{"compound": "MgO2H2(0001) [P-3m1] on a CuGaS2(110) [I-42d] substrate", "method": "ML-r²SCAN+rVV10", "interface dipole [eV]": -0.3}